BaSrPt7O18 (Amm2) was studied in ML-r2SCAN meta-GGA, where its plasma frequency ωp equals 0.97 eV.

Ta6MnFe (I4/mmm) was studied in ML-r2SCAN meta-GGA, where its plasma frequency ωp equals 4.71 eV.

Mn3FeIr4 (Pmmm) was studied in ML-r2SCAN meta-GGA, where its plasma frequency ωp equals 4.03 eV.

Within ML-r2SCAN meta-GGA, DyRhZnSi2 (I-4m2) is found to have an unscreened plasma frequency ωp from the r²SCAN functional of 4.41 eV.

Tm6Co2Ga (Immm) was studied in ML-r2SCAN meta-GGA, where its plasma frequency ωp equals 1.60 eV.

SmCoSb2 (P4/nmm) was studied in ML-r2SCAN meta-GGA, where its plasma frequency ωp equals 3.75 eV.

Within ML-r2SCAN meta-GGA, GeAuAsO (P4/nmm) is found to have a plasma frequency ωp of 3.92 eV.

ScYCu6 (Pmm2) was studied in ML-r2SCAN meta-GGA, where its plasma frequency ωp equals 4.47 eV.

Os5Pd (P2/m) was studied in ML-r2SCAN meta-GGA, where its plasma frequency ωp equals 6.35 eV.

Al9Cu5Si7Ni15Hg4 (Cmmm) was studied in ML-r2SCAN meta-GGA, where its plasma frequency ωp equals 4.31 eV.

Within ML-r2SCAN meta-GGA, ThScIr (P-62m) is found to have a plasma frequency ωp of 2.81 eV.

La2PdAuZn4 (P63/mmc) was studied in ML-r2SCAN meta-GGA, where its plasma frequency ωp equals 3.90 eV.